1. trigonal Sc3HfAl8 (P3m1, trigonal): ML-r²SCAN plasma frequency 3.07 eV